Predictions of a model fitted to DFT for real and hypothetical materials.

[ML-DFT (r2SCAN)] zinc indium gallium selenide (ZnInGaSe4) (#82): effective mass (holes) = 0.72 mₑ
[ML-r2SCAN+rVV10] a-Mg0.52Ge0.3Ga0.18O1.39 (remark: a learned potential made the glass): density (d) = 4.06 g/cm³
[ML-DFT (r2SCAN)] YBa3Pd8 (R3m): modulus of rigidity = 28.8 GPa
[ML-DFT (r2SCAN)] Ca4Ac3Zn11Cu12Au (P6/mmm): estimated bandgap = 0.00 eV
[ML-r2SCAN+rVV10 with HSE06 band edges] Os(0001)/monolayer BiOI contact (remark: this method failed a lab check): Schottky barrier Φn = -0.50 eV
[ML-hybrid DFT (HSE06)] cadmium iron vanadium oxide (CdFe4V2O12) (#64): ion-clamped dielectric constant = 4.79
[ML-DFT-PBEsol] Al-Zn-In-Fe compound Al8Zn3In4Fe (#189): estimated bandgap = 0.00 eV
[ML-r2SCAN+rVV10 with HSE06 band edges] Tl(0001) on a matlockite-structured LaOCl(001) substrate: Schottky barrier Φn = 1.19 eV
[ML-DFT (r2SCAN)] amorphous Al2O3 with a crystalline TiCN2 metal gate (remark: a learned potential made the glass; this method failed a lab check): effective work function of the metal on the dielectric = 4.00 eV
[ML-r2SCAN+rVV10] C6H6IKBr4S (#14): effective mass (holes) = 5.3 mₑ
[ML-HSE06+SOC] GaAs/In0.9375Ga0.0625As0.8125P0.1875 on In0.5Ga0.5As(001) (remark: this method failed a lab check): valence band offset Ev(GaAs) − Ev(In0.9375Ga0.0625As0.8125P0.1875) = 0.10 eV
[ML-HSE06+D3] zinc indium aluminum oxide (ZnInAlO4) (#166): estimated bandgap = 3.66 eV
[ML-DFT (r2SCAN)] Ca-Ga-Cu-Au compound Ca21Ga3Cu8Au2 (#140), (211) slab: surface energy = 0.69 J m⁻²
[ML-r2SCAN with hybrid band edges] amorphous Si0.7Sc0.3O1.59N0.18 on top of monolayer WSe2 (remark: a learned potential made the glass; this method failed a lab check): electron barrier height = 1.87 eV
[ML-r2SCAN+rVV10] non-crystalline HfO2-GeO2-Al2O3 (molar ratio 43.5:38.8:17.6) (remark: a learned potential made the glass): E_form = -2.88 eV/atom
[ML-DFT (r2SCAN)] AlAgSiO4 (#82), temperature: 300 K: κ_lat without phonon-isotope scattering = 3.8 W/m·K